Estimated by a model fitted to DFT

3C-SiC, Sb on C's site next to a vacancy of Si by estimated HSE06 → defect-pair binding energy for Sb_C(+1) + v_Si(-1) + e⁻ → Sb_C–v_Si(-1) 4.46 eV
HfO2 (Pca21), Sc on Hf's site next to Te on O's site by surrogate HSE06 → charge-neutral pair binding energy 1.73 eV